Predictions of a model fitted to DFT for known or invented materials (not calculations):

| formula | symmetry | case | method | remark | result |
|---|---|---|---|---|---|
| AlVF₅ | Immm | - | ML-r2SCAN+U | - | electron effective mass along c 1.0 m₀ |
| La₂Si₂O₇(011)/tetragonal HfO₂(001) | - | - | ML-r2SCAN+rVV10 with HSE06 band edges | - | conduction-band offset (La₂Si₂O₇ minus HfO₂) 1.9 eV |
| MgGeBi₂ | P3̄m1 | - | ML-r2SCAN+rVV10 | - | ΔEf with SOC 0.1 eV per atom |
| Ag₂Au₈Ge | P4/mmm | - | ML-r2SCAN | - | absorptive part of the interband relative permittivity at 1.5 eV 10 |
| Cs₄VWF₁₃ | C2/m | - | ML-r2SCAN+U | - | energy offset of the next same-spin conduction band 1.2 eV |
| EuThV₂O₈ | I4̄m2 | - | ML-r2SCAN | - | spin polarization ratio at the Fermi level 97 % |
| Sr₂GeS₃F₂ | Pnma | - | ML-r2SCAN | - | centroid of the phonon DOS 208 cm^-1 |
| Ra₃Ti₂O₇ | Fmm2 | at 300 K | ML-r2SCAN | - | heat-capacity-weighted anharmonic phonon linewidth as a percentage of frequency 3.3 |
| AlPSe₄ | P222 | - | ML-r2SCAN+rVV10 shifted to the HSE06 gap | - | direct-transition absorption coefficient α(589 nm) 0 per μm |
| Ba₂LaNbO₆ (100) surface | I4/m | - | ML-r2SCAN | - | direction-averaged surface stress (tensile positive) 0.3 N/m |
| NbPdGa | P63/mmc | - | ML-r2SCAN | - | Fermi-level density of states 0.62 per eV per atom |
| HoY₂Co₂ | C2/c | - | ML-r2SCAN | 4f moments left out | max. atomic-sphere spin moment ms 1.1 Bohr magnetons |
| K₃Zr₂I₉ | P6₃/mmc | - | ML-r2SCAN+rVV10 | - | electron effective mass along c 3 m₀ |
| Sr₂AgPt₈ | P4/mmm | - | ML-r2SCAN | - | ρ0 × λ 14 ×10⁻¹⁶ Ω m² |
| PbLuF₆ | R3̄m | - | ML-r2SCAN+rVV10 | - | ΔEf with SOC -3.2 eV per atom |
| BiInO₃ | Pnma | - | ML-r2SCAN shifted to the HSE06 gap | - | photon energy at which the direct absorption coefficient reaches 10 μm⁻¹ 4.3 eV |